Estimates, from a fitted model

# ML-estimated linear thermal expansion coefficient [10⁻⁶/K]; ML-estimated incompressibility [gigapascals]
Er2Si2S7: 8.2 54
Pt0.95Ir0.05: 8.7 290
Pd₃N: 12.4 180
K₅Na₃S₄: 30.7 25
KGd(TeO₄)₂: 12.0 76
GaClO: 15.5 32
Y₀.₀₂Zr₀.₉₈O₁.₉₆₂ (P4₂/nmc): 10.8 180
Sr₄DyB₃O₁₀ (Cm): 9.6 80
PbZr₀.₉₁Ti₀.₀₉O₃: 5.7 110
Sr₂NiO₃: 12.8 110
Nb₂O₂(S₂O₅)(SO₃)₂: 19.1 20
V₃AuO₉: 12.8 50
Sc₄Ge₃O₁₂: 4.6 160
Nb4Zn3N4O7: 7.8 180
Rb2Zn(SeO4)2: 27.2 29
Mn0.95Zn0.05O: 12.2 150
Si4Pt: 9.4 150
NaAlGe2O6: 7.8 120
Gd3MnO7: 9.3 160
Sn2O3: 13.7 33
SrNb₂Cr₂O₉: 7.6 140
MoOs₂N₂O₁₀: 13.8 53
Fe₁.₉₈Mn₀.₀₂N₀.₆₅₈C₀.₂₆₂: 17.7 180
Cr0.5V4.5SiB2: 8.6 230
K₃SnH₅: 30.5 15
Fe2PHO5: 9.3 90
Sc₀.₆Hf₀.₄C₀.₉₄: 7.7 180
GdMg₀.₁Cr₀.₉O₃: 8.4 200
In6S: 19.1 38
Mn3Cr9Si: 11.7 160
LaMn2: 12.9 55
GdBiO₃ (P6₃/mcm): 10.9 90